# A fitted model's guesses for real and hypothetical materials (not first-principles results)

ML-r2SCAN+U run on monoclinic Fe2O4Sr (space group P2_1) (remark: without LO-TO splitting) finished: maximum zone-center phonon frequency (no LO-TO splitting) = 770 cm⁻¹
ML-HSE run on LiBa3LaSi2N6 (space group Cc), (13-3) surface, from the bulk band edges finished: VBM depth below vacuum = 2.45 eV
ML-r²SCAN run on (0001)-oriented trigonal K2Sc6Te9 surface (space group P-3m1) finished: WF = 1.34 eV
ML-r2SCAN+rVV10 run on tetragonal CuLaSb2 (space group P4/nmm) finished: shear elastic modulus = 34.5 GPa
ML-HSE06 + spin-orbit coupling run on Ga0.0625Al0.9375P/Ga0.75Al0.25P heterojunction (substrate: GaP(110)) (remark: this method failed a lab check) finished: valence band offset (Al0.9375Ga0.0625P relative to Al0.25Ga0.75P) = -0.40 eV
ML-r²SCAN run on orthorhombic AlSn8Sr4 (space group Pmm2) finished: shear elastic modulus = 20.8 GPa
ML-r²SCAN run on tetragonal Cr3N8Th4 (space group I4/mmm) finished: predicted energy band gap = 0.00 eV
ML-r²SCAN run on orthorhombic PdRh2Si3Y2 (space group Amm2) finished: E_form = -1.10 eV per atom
ML-HSE06 + spin-orbit coupling run on InP/AlSb heterojunction (substrate: GaAs(001)) (remark: this method failed a lab check) finished: valence band offset (InP relative to AlSb) = -1.01 eV
ML-HSE run on monoclinic CaTeO4 (calcium tellurate) (space group C2/c) finished: predicted energy band gap = 3.89 eV
ML-r²SCAN run on monoclinic BaCl6Ru (space group C2/m) finished: effective mass of a hole (m*_h) = 6.1 m0
ML-HSE run on hexagonal Ga2SSb2 (space group P6_3cm) finished: predicted energy band gap = 0.60 eV
ML-r²SCAN run on (023)-oriented orthorhombic Cs4Ge2La7S6Sn surface (space group Cmm2) finished: surface energy = 0.40 J/m²
ML-r²SCAN run on amorphous La61Si39 oxide (remark: a learned potential made the glass) finished: energy of formation (E_form) = -3.45 eV per atom
ML-r2SCAN with HSE06's shift run on a-Sn0.82Al0.18O1.91 (remark: a learned potential made the glass; this method failed a lab check) finished: predicted band gap energy by the Tauc method = 2.44 eV
ML-r²SCAN run on crystalline NiRu/amorphous ZrO2 gate stack, interfacial oxygen 7 nm⁻² (remark: a learned potential made the glass; this method failed a lab check) finished: WF_eff = 5.43 eV
ML-r²SCAN run on rhombohedral CdO3Zr (space group R3c), evaluated at temperature T = 300 K finished: isotopically pure κ_ph = 6.2 W/(m·K)
an ML model of a learned potential run on a-Si0.19Sb0.28Te0.47Se0.06 finished: density ρ = 4.97 g/cm^3
ML-r2SCAN+rVV10 run on a-Ge0.2Te0.57Se0.23 (remark: a learned potential made the glass) finished: density ρ = 5.11 g/cm^3
ML-r²SCAN run on Nb3Pb/CdZnTe2(001) finished: interfacial energy = 0.61 J/m²
ML-r2SCAN+rVV10 with HSE06 band edges run on Fm-3m CeO2(110) on P63mc ZnO(0001)A finished: valence band offset (CeO2 relative to ZnO) = -0.56 eV
ML-r2SCAN+rVV10 run on tetragonal Cd2GeS4 (space group I-4), neutral V_{S}, S-rich limit finished: energy of formation = 2.10 eV
ML-r2SCAN+rVV10 run on Cd(0001) on WB(110) (α-MoB structure) (remark: this method failed a lab check) finished: work of separation = 1.62 J/m²
ML-HSE06 + spin-orbit coupling run on GaAs/In0.1875Ga0.8125As0.875P0.125 heterojunction (substrate: In0.125Al0.875As(001)) (remark: this method failed a lab check) finished: conduction band offset (In0.1875Ga0.8125As0.875P0.125 relative to GaAs) = -0.10 eV